Estimates from a network trained on simulations:

We ran ML-r2SCAN with HSE06's shift on amorphous Ti96Ge4 oxynitride with 29% N (remark: a learned potential made the glass; this method failed a lab check) and found that its predicted E_Tauc is 3.14 eV.
We ran ML-r2SCAN with HSE06's shift on amorphous Fe78Si22 oxide (remark: a learned potential made the glass; this method failed a lab check) and found that its predicted E_Tauc is 4.06 eV.
We ran ML-r2SCAN with HSE06's shift on amorphous titanium strontium oxynitride (Sr/(Ti+Sr) = 0.33, N/(N+O) = 0.38) (remark: a learned potential made the glass; this method failed a lab check) and found that its predicted E_Tauc is 3.33 eV.
When amorphous Si0.73Ge0.2Al0.07O1.96 is calculated with ML-r2SCAN with HSE06's shift (remark: a learned potential made the glass; this method failed a lab check), the predicted E_Tauc is 5.97 eV.